Formula & Space group & System & Theory & Remark & Result \\
\hline
magnesium dimolybdate & P6_3/mmc, no. 194 & T = 300 K & ML-r2SCAN meta-GGA & - & isotopically pure κph 1.39 W/(m K) \\
HgP2(114) slab & I4_1/amd, no. 141 & - & ML-r2SCAN meta-GGA & - & work function φ 4.85 eV \\
P-3m1 CaMg2As2(0001) with a R-3m Bi4Se3(0001) overlayer, coincidence cell 2 & - & - & ML-r²SCAN+rVV10 with HSE06 band edges & this method failed a lab check & n-type SBH 1.76 eV \\
Mn3Al2Te6 & P4mm & - & ML-r2SCAN meta-GGA & - & compression modulus 25.0 GPa \\
Mo2RhTlO8 & P-3m1, no. 164 & - & ML-r2SCAN meta-GGA & - & shear modulus 21.7 GPa \\
AlPSe & Pbca, no. 61 & - & ML-r2SCAN meta-GGA & without LO-TO splitting & highest-frequency Γ mode without LO–TO splitting 489 cm⁻¹ \\
stack of two PdAsSe monolayers & - & - & ML-r²SCAN+rVV10 & this method failed a lab check & work of separation 0.461 J/m^2 \\
ZrScCa2O & P4/mmm, no. 123 & - & ML-r2SCAN meta-GGA & - & ωp 2.74 eV \\
TiGa3 contact to BAs(110) & - & - & ML-r²SCAN with HSE06 band edges & this method failed a lab check & n-type SBH 1.42 eV \\
barium ruthenate & P6_3/mmc, no. 194 & one barium and one ruthenium atom with their lattice sites swapped, charge: 0 & ML-r2SCAN meta-GGA & - & formation energy of a close antisite pair 7.09 eV \\
PtN2S2 & C2/m, no. 12 & Si replacing N & ML-DD-RSH-CAM & further charges may be stable & (0/+1) level relative to the valence band maximum 2.06 eV \\
AlRhCrV & F-43m, no. 216 & - & ML-HSE06 hybrid DFT & - & estimated VBM–CBM gap 0.00 eV \\
AlIr2Ca5 & I4/mcm, no. 140 & - & ML-r2SCAN meta-GGA & - & compression modulus 44.6 GPa \\
NbSmSrO6 & P-31c, no. 163 & - & ML-r2SCAN meta-GGA & - & effective mass of electrons 4.1 m_0 \\
Ga3Ta2Y4C3 & C2/c, no. 15 & - & ML-r2SCAN meta-GGA & - & estimated VBM–CBM gap 0.00 eV \\
Sr4SiAs4(110) slab & P-43n, no. 218 & - & ML-r²SCAN+rVV10 & - & ionization potential (IP) 3.12 eV \\
Sr16Ge15S48Sn & P-4, no. 81 & - & ML-r²SCANh & - & formation energy from the elements -1.28 eV atom⁻¹ \\
CoSb contact to Si(100), with Pd segregation & - & - & ML-r²SCAN with HSE06 band edges & this method failed a lab check & n-type SBH 0.61 eV \\
amorphous Ga73In15Zn12 oxide & - & - & ML-r2SCAN meta-GGA & a learned potential made the glass & static dielectric constant 12.2 \\
TiBi2O5 & Cmc2_1, no. 36 & - & ML-r²SCAN, without spin-orbit coupling, over all directions & - & effective mass of electrons 0.64 m_0 \\
amorphous Ta0.7Sr0.3O2.05 on GaN & - & - & ML-r²SCAN with hybrid band edges & a learned potential made the glass; this method failed a lab check & CBO (Ta0.7Sr0.3O2.05 minus GaN) 1.72 eV \\
PdNi3H & Pm-3m, no. 221 & - & ML-r2SCAN meta-GGA & without LO-TO splitting & highest-frequency Γ mode without LO–TO splitting 794 cm⁻¹ \\
R-3m KErS2(0001) on R-3c TeO3(0001), fit 3 & - & - & ML-r²SCAN+rVV10 with HSE06 band edges & 4f levels left out & band offset VBM(KErS2) − VBM(TeO3) 2.27 eV \\
In4S5 & C2/m, no. 12 & neutral S vacancy, sulfur chemical potential at its upper limit & ML-r²SCAN+rVV10 & - & formation enthalpy 1.99 eV \\